compound  symmetry  theory  ionic permittivity
Be2GaN4P  No. 31  ML-r2SCAN meta-GGA  4.57
BaY2MnSe5  I4/mcm  ML-r²SCAN+rVV10 and PBEsol+U  14.6
Sm2S3  Ia-3  ML-r2SCAN meta-GGA  7.7
F6HgPd  No. 2  ML-r²SCAN and HSE06  3.57